Estimates for ideal, clean interfaces

| Compound | Functional | Remark | Work of separation [J/m²] |
|---|---|---|---|
| I4/mmm TiAl3(001) on Pa-3 PtAs2(100) | ML-r2SCAN+rVV10 | this method failed a lab check: work of separation | 2.79 |
| P4/mmm NbRu(101) on an I-42d AgGaTe2(110) substrate | ML-r2SCAN+rVV10 | this method failed a lab check: work of separation | 2.15 |
| R-3m KPrO2(10-14) on a P212121 BaSiO3(001) substrate | ML-r2SCAN+rVV10 | - | 0.66 |
| Cmcm TiSi2(010) on Fm-3m Co2MnSi(111) | ML-r2SCAN+rVV10 | - | 4.61 |
| R3m BaTiO3(11-20) on a Fddd Sc2Te3(001) substrate | ML-r2SCAN+rVV10 | - | 1.25 |
| Fm-3m PbTe(100) on a P-3m1 SrMg2Bi2(10-11) substrate | ML-r2SCAN+rVV10 | - | 0.65 |
| Fm-3m Au(100) on a Pnma NiGe(101) substrate | ML-r2SCAN+rVV10 | - | 2.52 |
| Fm-3m ScS(100) on P4/nmm NdOBr(001) | ML-r2SCAN+rVV10 | this method failed a lab check: work of separation | 0.38 |
| P6/mmm HfB2(11-20) on a Pm-3m MgPd(110) substrate | ML-r2SCAN+rVV10 | - | 2.98 |
| Pm-3m LaCd(110) on a C2/m TiO(20-1) substrate | ML-r2SCAN+rVV10 | - | 1.77 |
| Pnma PtGe(001) on a Pm-3m ZrIr3(100) substrate | ML-r2SCAN+rVV10 | - | 3.92 |
| Pnnm Pd2B(010) on a Pm-3m CoAl(110) substrate | ML-r2SCAN+rVV10 | - | 3.27 |